# Output of a DFT surrogate

ML-r²SCAN run on ScGa3 on a Cd2SeTe(110) substrate finished: interface energy = 0.15 J/m²
ML-r2SCAN+rVV10 run on FeClS bilayer (remark: this method failed a lab check) finished: work of separation = 0.246 J/m²
ML-r²SCAN run on amorphous Hf33Zr30Y21Ti16 oxide (remark: a learned potential made the glass) finished: static dielectric constant = 21.8
ML-HSE06 with spin–orbit coupling run on junction between Ga0.875Al0.125As and AlAs, (001) orientation, at the in-plane lattice constant of GaP (remark: this method failed a lab check) finished: hole barrier from the first layer into the second = 0.54 eV